# A fitted model's guesses (not calculations)

Formula; Symmetry; Case; Theory; Remark; Result
cubic V3Ge(100) on cubic Cu3NbS4(100), lattice match 2; -; -; ML-r2SCAN+rVV10; this method failed a lab check; interface separation energy 2.31 J m⁻²
CaMg2B25PdRh2C; P21/m, #11; -; ML-r2SCAN; -; predicted band gap 0.00 eV
HfO2 (hafnia); P21/c, #14; H interstitial, at the defect's most favorable μ limit; ML-r2SCAN with HSE06 band edges; further charges may be stable; midgap formation energy 1.08 eV
Ti2ZnIn; I4/mmm; (211) surface; ML-RPBE; -; *OH adsorption energy ΔE from RPBE -1.63 eV
InxGa1−xAs (x = 0.625)/In0.125Al0.25Ga0.625As grown on GaAs(001); -; -; ML-HSE06 + spin-orbit coupling; this method failed a lab check; conduction-band edge of In0.125Al0.25Ga0.625As above that of In0.625Ga0.375As 0.57 eV
GaPoS3O7; Pc, #7; -; ML-r2SCAN; -; electron effective mass 3.5 m₀
MnCrAs4O12; C2, #5; -; ML-r2SCAN+U; -; shear modulus 36.7 GPa
VO2F (vanadium dioxyfluoride); Ima2, #46; -; ML-r2SCAN; -; high-frequency relative permittivity 4.92
P4/nmm ZrS(001) on P-1 HfZrO4(110) [baddeleyite (110)], fit 4; -; -; ML-r2SCAN+rVV10 with HSE06 band edges; this method failed a lab check; barrier height ΦBn 1.14 eV
film of a-Al0.9Ga0.1O1.5 on GaN; -; -; ML-r2SCAN with hybrid band edges; "a learned potential made the glass; this method failed a lab check"; conduction band offset (barrier for electrons) 2.27 eV
Nb3Ba in contact with a-HfSiO4, interfacial oxygen 4.5 nm⁻²; -; -; ML-r2SCAN; "a learned potential made the glass; this method failed a lab check"; effective work function 3.60 eV
Ag2ZnSnSeS3; Cm, #8; (010) slab; ML-r2SCAN; -; surface formation energy 0.44 J m⁻²
Si0.09375Ge0.90625/Ge0.96875Sn0.03125 on Si0.625Ge0.375(110); -; -; ML-HSE06 + spin-orbit coupling; this method failed a lab check; conduction-band edge of Ge0.96875Sn0.03125 above that of Si0.09375Ge0.90625 -0.09 eV
Mg3Mn8; Immm, #71; (114) slab; ML-r2SCAN; -; work function Φ 3.84 eV
NiAl4O7; C2/c, #15; (20-1) slab, from the bulk band edges; ML-r2SCAN; -; ionization potential 7.64 eV
orthorhombic ZnCl2(010) on rhombohedral RbTmO2(10-14), lattice match 2; -; -; ML-r2SCAN+rVV10 with HSE06 band edges; 4f levels left out; valence-band edge of ZnCl2 above that of RbTmO2 -1.96 eV